Properties predicted by machine learning for known or invented materials (not simulated directly)

crystal	space group	functional	phonon free energy at 50 K [meV atom⁻¹]
RbHg2O2	C2	ML-r²SCAN	34.5